Surrogate-model predictions.

We ran ML-r²SCAN on WPd₄Ga₈ in I4/mmm, #139 and found that its enthalpy of formation is -0.31 eV per atom.